{"compound": "rhombohedral Hf₂SiZn₃", "space_group": "R3̄m", "method": "ML-r²SCAN", "density ρ [g/cm³]": 10}